Rough figures, taken from calculations and perturbed at random

bulk 2H-WSe<sub>2</sub>, interstitial vanadium diffusion, q=+2, unpaired electrons: 3 by approximate r2SCAN meta-GGA (remark: r2SCAN's barrier changed by -0.15 eV from the smaller supercell to the larger, so it may not be converged in the cell's size; In r2SCAN, at the lowest form or the saddle, the supercell's whole layers have slid past each other by 0.3 Å, which one atom in a real crystal can't cause, so the real barrier may differ) => migration barrier (within the (0 0 1) plane) 1.56 eV
zinc-blende ZnSe, Ti_Zn + V_Zn complex carrying total charge 0 by approximate r2SCAN => energy barrier for diffusion (excluding formation) (in all three dimensions) 1.25 eV
tetragonal ZrO2, interstitially diffusing Zn [+2] by approximate r2SCAN (remark: r2SCAN's barrier changed by +0.35 eV from the smaller supercell to the larger, so it may not be converged in the cell's size; With this defect the whole of the smaller supercell can distort from the tetragonal structure, and fall in r2SCAN by 0.3 eV; The lowest form's or the saddle's largest moves, in the smaller cell and then in HSE06, add up to over 0.8 Å, so HSE06's value is less sure) => energy barrier for diffusion (excluding formation) (in all three dimensions) 2.55 eV
Rh (Fm-3m), diffusing He interstitials, fcc by approximate r2SCAN => migration barrier (in all three dimensions) 0.44 eV
TiO2 (I41/amd), diffusing Au interstitials in the +1 charge state, anatase by approximate r2SCAN => migration barrier (in all three dimensions) 0.43 eV
Al, He on interstitial sites, fcc by approximate r2SCAN => migration barrier (in all three dimensions) 0.29 eV
rock-salt TaC, interstitial N atom by approximate r2SCAN => long-range migration barrier (in all three dimensions) 1.04 eV
GaP (F-43m), La substituting Ga and migrating via a Ga vacancy with charge -3, zinc-blende by approximate r2SCAN (remark: The r2SCAN search in 216 sites also met a path whose top is at only about 2.2 eV) => migration barrier (in all three dimensions) 3.19 eV